Estimates, from a fitted model

Columns: ML-estimated band gap [electron volts]; ML-estimated atomic volume Ω [Å³]; ML-estimated thermal conductivity [W m⁻¹ K⁻¹]; ML-estimated highest optical phonon frequency [THz]; ML-estimated compression modulus [GPa]
Sn2Ga0.1Co0.9TlSe4 = 0.9 26 0.59 6.82 33.4
ZrCoBrCl5 = 3.0 26 1.20 10.7 12.5
CsSb2CuSe4 = 1.1 29 0.55 6.85 23.9
Ga0.95In0.05As = 1.3 23 17.0 8.12 72
RbSrCO3Br = 5.8 19.7 1.26 44.8 38.3
Sr7Ag6Ge3As2O13 = 2.1 16.2 1.12 20.2 79
CsErZn0.92Cd0.08Te3 (Cmcm, orthorhombic) = 1.8 35 0.76 5.60 21.2
Li2NiSnSe4 = 0.9 22 1.48 9.80 38.1
As2I3Zn4 = 2.3 28 1.53 7.32 31.9
Si0.08Bi3Se1.92NO11 = 3.6 14.8 0.92 34.9 49.7
CdAlSbS = 1.4 27 4.03 12.0 59
RbEuSiSe4 = 1.4 29 0.94 12.6 24.6
In0.9Ga0.07Sb0.93P0.1 = 0.29 33 3.60 8.26 49.8
WS0.65Se1.35 = 1.7 19.5 28.0 12.4 55
KZrPO5 = 5.4 14.3 2.79 34.9 78
Cs2CdS2(H2O)2 = 3.7 19.6 0.88 71.3 17.1